- CuScLi2SrS4 [I-42m, No. 121]: ML-r²SCAN density-of-states mass of conduction electrons 1.47 m_e